1. Cr3Cd/a-SiO2 interface: ML-DFT-r2SCAN (remark: a learned potential made the glass) unrelaxed interfacial separation energy per unit area 0.40 J/m2
2. largely disordered NiZr/a-HfSiO4 interface: ML-DFT-r2SCAN (remark: a learned potential made the glass) unrelaxed interfacial separation energy per unit area 2.91 J/m2
3. CdTi/a-ZrO2 interface, interfacial oxygen 2 nm⁻²: ML-DFT-r2SCAN (remark: a learned potential made the glass) unrelaxed interfacial separation energy per unit area 3.26 J/m2
4. CrSi3/a-Al2O3 interface: ML-DFT-r2SCAN (remark: a learned potential made the glass) unrelaxed interfacial separation energy per unit area 1.32 J/m2
5. crystalline Nb3Os/a-ZrO2 interface: ML-DFT-r2SCAN (remark: a learned potential made the glass) unrelaxed interfacial separation energy per unit area 3.55 J/m2
6. crystalline CuNb/a-HfO2 interface, interfacial oxygen 2 nm⁻²: ML-DFT-r2SCAN (remark: a learned potential made the glass) unrelaxed interfacial separation energy per unit area 3.30 J/m2
7. Re3Al/a-ZrO2 interface: ML-DFT-r2SCAN (remark: a learned potential made the glass) unrelaxed interfacial separation energy per unit area 2.69 J/m2
8. Au3Hf on amorphous SiO2: ML-DFT-r2SCAN (remark: a learned potential made the glass) unrelaxed interfacial separation energy per unit area 0.51 J/m2
9. crystalline Ta3MoN4 on amorphous ZrO2 with 4.5 O/nm² between them: ML-DFT-r2SCAN (remark: a learned potential made the glass) unrelaxed interfacial separation energy per unit area 4.68 J/m2
10. AuLu/a-Al2O3 interface: ML-DFT-r2SCAN (remark: a learned potential made the glass) unrelaxed interfacial separation energy per unit area 2.63 J/m2
11. crystalline V3NbC4/a-Al2O3 interface: ML-DFT-r2SCAN (remark: a learned potential made the glass) unrelaxed interfacial separation energy per unit area 0.90 J/m2
12. Co3Hf/a-HfO2 interface: ML-DFT-r2SCAN (remark: a learned potential made the glass) unrelaxed interfacial separation energy per unit area 3.04 J/m2